A fitted model's guesses for possibly hypothetical materials.

compound & symmetry & case & theory & remark & result \\
\hline
GaBiSrO₄ & Cmcm, No. 63 & bismuth antisite on the strontium site, in the growth that favours it most & ML-r²SCAN with HSE06 band edges & further charges may be stable & defect formation enthalpy with the Fermi energy at midgap -0.1 eV \\
CaAl7Tl4CrO15 & R3m & - & ML-DFT-HSE06 & - & estimated electronic band gap 3.1 eV \\
MoTe₂(001) [P2₁/m]/Ca₂Si(100) [Pnma] stack & - & - & ML-r²SCAN+rVV10 with HSE06 band edges & this method failed a lab check & φBn 0.8 eV \\
Ag₇CaSe₃F₅ & C2/m, No. 12 & - & ML-DFT-HSE06 & - & estimated electronic band gap 0.0 eV \\
(141) NbCuCs₂S₄ surface & Imm2, No. 44 & - & ML-DFT-r2SCAN & - & valence band maximum below the vacuum level 4.2 eV \\
HoInO3 & P63cm & In vacancy & ML-r²SCAN with HSE06 band edges & further charges may be stable; 4f levels left out & E(0/+) - E_VBM 1.1 eV \\
CdMg₂SeS₂ & Cmc2₁, No. 36 & at 300 K & ML-DFT-r2SCAN & - & kL (no isotope scattering) 7 W m-1 K-1 \\
SiO₂/HfO₂ (amorphous, oxide dipole layer with Be/Mo = 75/25) & - & - & ML-DFT-r2SCAN & a learned potential made the glass; this method failed a lab check; the HfO2 is largely crystalline & Vth shift 0.08 V \\